Surrogate-model predictions

## TaN (10-10) [P-6m2]/orthorhombic SrZrO₃ (010) junction
ML-r2SCAN+rVV10 results
remark: this method failed a lab check: work of separation
ideal work of separation (W_sep): 1.87 J/m2

## ScSi (111)/SrMg₂Sb₂ (0001) junction
ML-r2SCAN+rVV10 results
remark: this method failed a lab check: work of separation
ideal work of separation (W_sep): 1.08 J/m2

## IrO₂ (110)/PaIr₃ (100) junction
ML-r2SCAN+rVV10 results
ideal work of separation (W_sep): 3.85 J/m2

## I4/m Hf5Te4(110) on P63/mmc NbSe2(0001)
ML-r2SCAN+rVV10 results
ideal work of separation (W_sep): 0.97 J/m2

## TaB₂ (0001)/monoclinic BiVO₄ (11-1) junction
ML-r2SCAN+rVV10 results
remark: this method failed a lab check: work of separation
ideal work of separation (W_sep): 2.42 J/m2

## HfIr₃ (100)/MnIr (101) junction
ML-r2SCAN+rVV10 results
ideal work of separation (W_sep): 5.28 J/m2

## Pm-3m TiIr3(100) on R-3m NaErS2(10-14)
ML-r2SCAN+rVV10 results
remark: this method failed a lab check: work of separation
ideal work of separation (W_sep): 2.04 J/m2

## P63/mmc Sr(10-11) on Fm-3m SrCl2(110)
ML-r2SCAN+rVV10 results
remark: this method failed a lab check: work of separation
ideal work of separation (W_sep): 0.43 J/m2

## ErMg (110)/IrO₂ (101) junction
ML-r2SCAN+rVV10 results
ideal work of separation (W_sep): 5.27 J/m2

## Pm-3m TiRe(100) on P63/mmc VP(10-10)
ML-r2SCAN+rVV10 results
ideal work of separation (W_sep): 4.59 J/m2

## I4/mcm Mo5Si3(101) on P-6m2 LiPd(0001)
ML-r2SCAN+rVV10 results
ideal work of separation (W_sep): 3.51 J/m2

## Ta₆S (10-1)/ScNbO₄ (010) junction
ML-r2SCAN+rVV10 results
remark: this method failed a lab check: work of separation
ideal work of separation (W_sep): 1.81 J/m2

## Mo₂C (101)/CoPt (101) junction
ML-r2SCAN+rVV10 results
ideal work of separation (W_sep): 3.69 J/m2

## YH₂ (110)/tetragonal HfO₂ (001) junction
ML-r2SCAN+rVV10 results
remark: this method failed a lab check: work of separation
ideal work of separation (W_sep): 1.81 J/m2

## P63/mmc Ru(0001) on I4/mcm Mo5Si3(110)
ML-r2SCAN+rVV10 results
ideal work of separation (W_sep): 5.42 J/m2

## W₂C (101)/TbPO₄ (100) junction
ML-r2SCAN+rVV10 results
remark: this method failed a lab check: work of separation
ideal work of separation (W_sep): 1.7 J/m2

## LaSn₃ (111)/TaAs₂ (10-1) junction
ML-r2SCAN+rVV10 results
ideal work of separation (W_sep): 1.27 J/m2

## SrSi₆N₈ (100)/SrIn₂O₄ (001) junction
ML-r2SCAN+rVV10 results
ideal work of separation (W_sep): 2.02 J/m2

## FeAs₂ (001)/MgMoN₂ (0001) junction
ML-r2SCAN+rVV10 results
ideal work of separation (W_sep): 1.81 J/m2

## NiAl (110)/scheelite-type LiYF₄ (101)
ML-r2SCAN+rVV10 results
remark: this method failed a lab check: a work of adhesion's change between two substrates
separation work: 0.47 J/m2

## TaRu (110)/VTc (100) junction
ML-r2SCAN+rVV10 results
ideal work of separation (W_sep): 5.57 J/m2

## R-3m PtCoO2(0001) on Pnma Ru2Si(010)
ML-r2SCAN+rVV10 results
ideal work of separation (W_sep): 5.7 J/m2

## Fd-3m YNi2(110) on Pm-3m SmRh(100)
ML-r2SCAN+rVV10 results
ideal work of separation (W_sep): 3.95 J/m2

## AlInP₂ (112) [zincblende (110)]/SrHCl (001) junction
ML-r2SCAN+rVV10 results
ideal work of separation (W_sep): 0.44 J/m2

## P63/mmc Zn(0001) on I4/mmm Ca4As2O(101)
ML-r2SCAN+rVV10 results
remark: this method failed a lab check: work of separation
ideal work of separation (W_sep): 1.06 J/m2

## Pm-3m MgAu(100) on Pnma TiSi(210)
ML-r2SCAN+rVV10 results
ideal work of separation (W_sep): 2.11 J/m2

## C2/c YNbO4(010) on P21/m TiS3(001)
ML-r2SCAN+rVV10 results
ideal work of separation (W_sep): 0.32 J/m2

## SnSe (100) [Pnma]/Te (10-10) junction
ML-r2SCAN+rVV10 results
ideal work of separation (W_sep): 0.35 J/m2

## Mg (0001)/β-YF3-type YF₃ (111)
ML-r2SCAN+rVV10 results
remark: this method failed a lab check: a work of adhesion's change between two substrates
separation work: 0.55 J/m2

## CuS₂ (100)/tetragonal YSi₂ (001) junction
ML-r2SCAN+rVV10 results
ideal work of separation (W_sep): 1.56 J/m2

## R-3m KLuS2(10-14) on Fm-3m PbF2(110)
ML-r2SCAN+rVV10 results
ideal work of separation (W_sep): 0.79 J/m2

## Cs₂O (0001)/GaSb (110) junction
ML-r2SCAN+rVV10 results
ideal work of separation (W_sep): 0.28 J/m2